Estimates, from a fitted model

ML-estimated index n:
CsHgH4Br3O2 is 1.7
PbIn5.7Sn0.3Te10 is 3.3
CaIF is 1.8
zinc gallium chloride Zn2GaCl4 is 1.8
Mg7Sn3O12F2 is 1.8
Na2BH4BrO4 is 1.5
cubic potassium barium chromium oxide K2Ba2Cr3O12 (P2_13, cubic) is 1.8
Pb2CO0.06Cl1.94S3 is 2.5
Er3TlS3I4 is 2.3
Ta0.55Nb0.45BO4 is 2.2
RbZnCAs2O8 is 1.6
K2Ca2(SeO4)3 is 1.6
Sr2CaWN4 is 2.3
SrBr2O7H2 is 1.7
Cs6Se2IO8F is 1.7
Ag6Cu2SC4O16 is 1.9
In2SiO5 is 1.9
PdS2SbCl is 3.1
strontium calcium indium oxide Sr5Ca2In4O13 is 1.9
Mg3Bi2H12O12 (Ia-3d) is 1.8
scandium aluminum gallium oxide Sc2Al3Ga3O12 is 1.9
CsNiCl2.7Br0.3 is 1.7
Rb2Ni3As2S3O18 is 1.6
Hf0.029Mg0.0247Al0.942Zn0.0043N is 2.1
H2C0.97Ge0.03O3 is 1.5
TbSeClO3 is 1.8
W0.92Mo0.08O3 is 2.5
SrAlSiO4(OH) is 1.7
Tl2Mn2(SF4)3 is 1.5
NaCo(SiO3)2 is 1.8
ruthenium lead selenide Ru2PbSe6 is 3.9
LiPSe2 is 2.8